Machine-learning estimates, not calculations

Calculations on the cubic Ag(110)/cubic Fe(111) interface with estimated r2SCAN+rVV10 yield a W_sep of 2.52 J m⁻².